ML estimates

Task: estimate the ML-r2SCAN+rVV10 result for TlCl (Pm-3m).
Answer: ΔH<sub>f</sub> -1.17 eV atom⁻¹

Q: What does ML-r²SCAN give for Hf<sub>5</sub>Zn<sub>2</sub>N<sub>4</sub> (R-3m)?
A: The ΔH<sub>f</sub> is -1.40 eV atom⁻¹.

Task: estimate the ML-r²SCAN result for AgNi<sub>3</sub>O<sub>4</sub> (Cm).
Answer: ΔH<sub>f</sub> -0.88 eV atom⁻¹

Task: estimate the ML-r2SCAN+rVV10 result for LaCsOS (Cc).
Answer: ΔH<sub>f</sub> -2.53 eV atom⁻¹

Q: What does ML-r2SCAN+rVV10 give for AgIn<sub>9</sub>NaAs<sub>23</sub>Se<sub>2</sub> (I-4m2)?
A: The ΔH<sub>f</sub> is -0.19 eV atom⁻¹.

Task: estimate the ML-r²SCAN result for S<sub>12</sub>Rh<sub>7</sub>B<sub>16</sub> (P6/mmm).
Answer: ΔH<sub>f</sub> -0.42 eV atom⁻¹

Task: estimate the ML-r2SCAN+rVV10 result for ZnTi<sub>6</sub>Ge (P4/mmm).
Answer: ΔH<sub>f</sub> -0.28 eV atom⁻¹

Q: What does ML-r²SCAN give for Na2Hg(SeO3)2 (R-3m)?
A: The ΔH<sub>f</sub> is -1.15 eV atom⁻¹.

Q: What does ML-r2SCAN+rVV10 give for NaScGe2Cl8 (P-1)?
A: The ΔH<sub>f</sub> is -1.65 eV atom⁻¹.

Task: estimate the ML-r²SCAN result for Mg6Zr8Zn2Ag5Pd3 (P21/m).
Answer: ΔH<sub>f</sub> -0.30 eV atom⁻¹

Q: What does ML-r2SCAN+U give for MnRbP<sub>3</sub>O<sub>9</sub> (Pnma)?
A: The ΔH<sub>f</sub> is -2.51 eV atom⁻¹.

Q: What does ML-r2SCAN+rVV10 give for MnInYCl<sub>6</sub> (P312)?
A: The ΔH<sub>f</sub> is -1.92 eV atom⁻¹.

Q: What does ML-r²SCAN give for CaBiO<sub>3</sub>H (P6<sub>3</sub>/mmc)?
A: The ΔH<sub>f</sub> is -1.84 eV atom⁻¹.

Task: estimate the ML-r²SCAN result for Ag<sub>5</sub>Ni<sub>4</sub>Mg (I4/m).
Answer: ΔH<sub>f</sub> 0.15 eV atom⁻¹

Task: estimate the ML-HSEsol result for Ga<sub>31</sub>YSe<sub>32</sub>S<sub>16</sub> (Cm).
Answer: ΔH<sub>f</sub> -0.75 eV atom⁻¹

Task: estimate the ML-r²SCAN result for Cu<sub>2</sub>IrTi (P2<sub>1</sub>/m).
Answer: ΔH<sub>f</sub> -0.41 eV atom⁻¹

Q: What does ML-r²SCAN give for Sr3Ge4 (Immm)?
A: The ΔH<sub>f</sub> is -0.62 eV atom⁻¹.

Q: What does ML-r²SCAN give for AuMg<sub>2</sub>Sr (Cmcm)?
A: The ΔH<sub>f</sub> is -0.51 eV atom⁻¹.

Task: estimate the ML-r2SCAN+rVV10 result for In<sub>2</sub>CaSb (P4/mmm).
Answer: ΔH<sub>f</sub> -0.50 eV atom⁻¹

Q: What does ML-r2SCAN+rVV10 give for Cu<sub>2</sub>NdLa<sub>3</sub>Sr<sub>2</sub>O<sub>10</sub> (Amm2)?
A: The ΔH<sub>f</sub> is -2.97 eV atom⁻¹.

Q: What does ML-r²SCAN give for Pt2MnGe (Fm-3m)?
A: The ΔH<sub>f</sub> is -0.40 eV atom⁻¹.

Q: What does ML-r²SCAN give for Ag<sub>3</sub>Sr<sub>2</sub>Si<sub>4</sub>Ge (P-4m2)?
A: The ΔH<sub>f</sub> is -0.22 eV atom⁻¹.

Q: What does ML-r²SCAN give for AlPtRh<sub>6</sub> (Pm-3)?
A: The ΔH<sub>f</sub> is -0.27 eV atom⁻¹.

Task: estimate the ML-r²SCAN result for AgCuSc<sub>3</sub> (I4mm).
Answer: ΔH<sub>f</sub> -0.15 eV atom⁻¹